Machine-learning estimates for possibly hypothetical materials (not simulated directly):

We ran ML-r2SCAN on Cl4 K3 N1 O3 Zn1 (#129) (at 300 K) and found that its monoisotopic lattice thermal conductivity is 0.57 W/(m·K).